1. Sr2CrNiIr2O12 in P312, No. 149, temp. 300 K: ML-r2SCAN+U isotopically pure lattice thermal conductivity 4.0 W/(m K)
2. Ba3FeO4F in I4/mcm, No. 140: ML-r2SCAN mean lattice thermal conductivity with one isotope of each element at 300 K by the Boltzmann equation in r2SCAN 1.36 W/(m K)